Estimates from a network trained on simulations for real and hypothetical materials (not simulated directly).

1. Mg6Sn4Bi3SbRh [No. 11]: ML-HSE06 hybrid DFT predicted band gap 0.00 eV
2. orthorhombic ScRuSi, Ru_Si–Si_Ru double antisite, charge: 0: ML-r2SCAN meta-GGA energy to exchange two nearby atoms 2.22 eV
3. interface of BiAl0.5Sc0.5O3 with Ba0.5Ca0.5HfO3 on SrSnO3(001): an ML model of a dielectric-dependent hybrid with spin–orbit coupling (remark: this method failed a lab check) hole barrier from the first layer into the second 1.12 eV
4. a-(Al0.83La0.17)2O3: ML-HSE06 hybrid DFT (remark: a learned potential made the glass) predicted gap with tail states 5.29 eV
5. a-Si35Sc2.2O41.4N21.3: ML-HSE06 hybrid DFT (remark: a learned potential made the glass) predicted gap with tail states 4.33 eV
6. Pca21 zirconia(100)/F-43m SiGe(110) heterojunction: ML-r2SCAN+rVV10 with HSE06 band edges valence offset (film less substrate) -4.29 eV
7. Fm-3m Co2FeAl(110)/I-42d silica(001) stack: ML-r2SCAN+rVV10 (remark: this method failed a lab check) work of separation 1.89 J/m²
8. Na2ZnGeO4 [No. 7]: ML-r2SCAN meta-GGA electron effective mass 0.39 m_e
9. Ga3ZrCN3 [Pm]: ML-r2SCAN meta-GGA (remark: without LO-TO splitting) highest zone-center phonon 786 cm-1
10. K2NaYSnPbBr10 [No. 12]: ML-r2SCAN+rVV10 electron effective mass 1.44 m_e
11. BiNb2O7 [No. 14]: ML-HSE06 hybrid DFT predicted band gap 2.31 eV
12. K3Mg2Se4 [Cmcm]: ML-r2SCAN+U shear modulus 10.9 GPa
13. Ba3SrW4O14 [No. 15]: ML-r2SCAN+U+rVV10 hole mass 2.63 m_e
14. HfPdFe2 [Fm-3m], (211) surface: ML-r2SCAN meta-GGA work function 3.96 eV
15. Ba2SrAs4 [No. 43], substitutional carbon on the arsenic site: ML-r2SCAN+rVV10 with HSE06 band edges (remark: further charges may be stable) transition level above valence band (0/-1) 1.08 eV
16. a-La-Zr-Hf-O (cation ratio La:Zr:Hf = 43:33:24): ML-r2SCAN+rVV10 (remark: a learned potential made the glass) formation energy -3.75 eV/atom